Rough figures, taken from calculations and perturbed at random

## monoclinic HfO2, Zr on Hf's site next to Zr on Hf's site
approximate HSE06 results
energy released by the reaction Zr_Hf(0) + Zr_Hf(0) → Zr_Hf–Zr_Hf(0): 0.03 eV